ML estimates for materials that may not exist (not first-principles results)

orthorhombic RbKAs3 (110) in Fmmm by ML-r2SCAN → ionization energy 2.99 eV
orthorhombic GdScO3(100)/zircon-type ZrSiO4(100) by ML-r²SCAN+rVV10 with HSE06 band edges (remark: 4f levels left out) → valence band offset (GdScO3 relative to ZrSiO4) 0.73 eV
trigonal La2O3(0001)/monoclinic TaON(100) by ML-r²SCAN+rVV10 with HSE06 band edges → valence band offset (La2O3 relative to TaON) -0.49 eV
film of Na(110) on NbB(111) by ML-r²SCAN+rVV10 (remark: this method failed a lab check) → W_sep 1.30 J/m²
orthorhombic CsSnBi in Imm2 by ML-r2SCAN (remark: without LO-TO splitting) → highest phonon wavenumber at q = 0 (without LO–TO splitting) 164 cm^-1
tetragonal strontium chromate in I4_1/amd by ML-r²SCAN+U → ε(0) 7.4
trigonal Mn15Co2Ni9Pd (10-10) in P-3m1 by ML-r2SCAN → surface energy 2.08 J/m²
TiWO4 in P21/c, (011) surface by ML-r²SCAN+rVV10 → surface energy 1.57 J/m²
tetragonal Hg2Nb9N8 (231) in I4/m by ML-r2SCAN → surface energy 1.50 J/m²
trigonal ZrSn2O6 in P-31m, Pd(i) defect by an ML model of the study of a defect (r²SCAN, against HSE06's band edges) (remark: further charges may be stable) → defect formation energy for a midgap Fermi level, minimized over the allowed atomic chemical potentials 2.32 eV
amorphous Al2O3/crystalline TaAlN2 interface by ML-r2SCAN (remark: a learned potential made the glass) → W_sep (unrelaxed) 2.26 J/m²
orthorhombic YCuSnTe2Se in Cmcm by ML-r²SCAN+rVV10 → average electron effective mass 0.43 mₑ
BaCaTaN3 in Cmcm by ML-r2SCAN → predicted electronic band gap 1.77 eV
orthorhombic NaNS3·3H2O (110) in Cmcm, from the bulk band edges by ML-r²SCAN+rVV10 → ionization energy 5.67 eV
amorphous 65.8Al2O3–29.1SiO2–5.1Y2O3 (mol%) by ML-r²SCAN+rVV10 (remark: a learned potential made the glass) → ρ 3.17 g/cc
triclinic C11H12O5 in P1 by ML-r²SCAN+rVV10 → average electron effective mass 6.5 mₑ
amorphous 96.9SiO2–3.1Na2O (mol%) by ML-r²SCAN with HSE06's shift (remark: a learned potential made the glass; this method failed a lab check) → predicted Tauc optical gap 7.63 eV
amorphous 61.3Ta2O5–25.8MgO–12.9SiO2 (mol%) by ML-r²SCAN+rVV10 (remark: a learned potential made the glass) → ρ 6.85 g/cc
cubic Fr2YCuCl6 in Fm-3m by ML-r²SCAN+rVV10 → predicted electronic band gap 2.96 eV
monoclinic strontium diselenite in P2_1/c by ML-r2SCAN → bulk elastic modulus 35.5 GPa
monoclinic Li3Zn2SbO6 in C2/m, Ge(Sb) defect by ML-HSE06 (remark: further charges may be stable) → (0/1−) CTL above the VBM 0.63 eV
ScPd6Sb in P4/mmm by ML-r2SCAN → formation energy -0.64 eV per atom
hexagonal Nb4CN3 (0001) in P-6m2 by ML-RPBE → adsorption energy of atomic nitrogen at the GGA-RPBE level -0.61 eV
orthorhombic FrCeAgS3 in Cmcm, Ag_Fr + Fr_Ag antisite pair, charge: 0 by ML-r2SCAN → energy cost of swapping two nearby atoms 2.51 eV
rhombohedral Ba2PCl(10-14)/trigonal AgScSe2(0001) interface, coincidence cell 2 by ML-r²SCAN+rVV10 (remark: this method failed a lab check) → W_sep 1.20 J/m²
Li2Cu2NpS4 in C2/m, (110) surface by ML-r²SCAN+rVV10 → surface energy 0.57 J/m²
tetragonal GaTiO3F in P4_2/m by ML-HSE06 → predicted electronic band gap 4.33 eV
amorphous Ti0.6Zn0.4O1.6/ML WS2 by ML-r²SCAN with hybrid band edges (remark: a learned potential made the glass; this method failed a lab check) → conduction-edge offset (Ti0.6Zn0.4O1.6 relative to WS2) 0.77 eV
monoclinic BaBeUN3 in P2_1/m, U(N) defect by ML-DD-RSH-CAM (remark: further charges may be stable) → (1+/0) CTL above the VBM 1.62 eV
rhombohedral Na4CeY3S8 (11-23) in R-3m, from the bulk band edges by ML-r2SCAN → ionization energy 3.54 eV
cubic Mg9Mn3Ge4C8 in Pm-3 by ML-r2SCAN (remark: without LO-TO splitting) → highest phonon wavenumber at q = 0 (without LO–TO splitting) 906 cm^-1
NiSe3 (2L) by ML-r²SCAN+rVV10 (remark: this method failed a lab check) → work of separation W_sep 0.446 J/m²